# Neural-network predictions for real and hypothetical materials (not simulated directly)

The (131) surface of orthorhombic CaY5Ni6 in Cmmm was studied in ML-DFT-r2SCAN, where its vacuum work function equals 3.08 eV.

Within ML-r2SCAN+rVV10 with HSE06 band edges, the Y2BiO2(103) (I4/mmm)/molybdenum diselenide (0001) (P63/mmc) interface, fit 2 (remark: this method failed a lab check) is found to have an n-type Schottky barrier height of 0.37 eV.

Within ML-DFT-r2SCAN, monoclinic CsHB2P2O9 in P21/c is found to have a high-frequency dielectric constant ε∞ (r2SCAN) of 2.40.

Within ML-DFT-r2SCAN, the (11-20) surface of trigonal BeB2ON2 in P3m1 is found to have a surface energy per unit area of 2.22 J m-2.

cubic TiRuOsGe in F-43m was studied in ML-DFT-r2SCAN, where its shear modulus μ equals 133 GPa.

Within ML-DFT-r2SCAN, orthorhombic LaAuZn2 in Cmcm is found to have a predicted band gap Eg of 0.00 eV.

tetragonal indium tellurate in P42/mnm was studied in ML-r2SCAN+U and HSE06, where its low-frequency dielectric constant equals 10.7.

Within ML-r2SCAN with hybrid band edges, a-B0.7La0.3O1.5/InGaAs2 (remark: a learned potential made the glass; this method failed a lab check) is found to have a CBO (B0.7La0.3O1.5 minus InGaAs2) of 4.00 eV.

amorphous Co75Fe17B8 was studied in ML-DFT-r2SCAN (remark: a learned potential made the glass), where its formation energy relative to the pure elements equals 0.07 eV per atom.

a Ba3In2O6(001) (I4/mmm)/Zr9S2(001) (I41/amd) stack was studied in ML-r2SCAN+rVV10 (remark: this method failed a lab check), where its work of separation (WoS) equals 2.69 J m-2.

orthorhombic barium orthogermanate in C2221 was studied in ML-DFT-PBEsol, where its incompressibility equals 71 GPa.

amorphous Sn89Hf11 oxide was studied in ML-r2SCAN+rVV10 (remark: a learned potential made the glass), where its formation energy relative to the pure elements equals -1.94 eV per atom.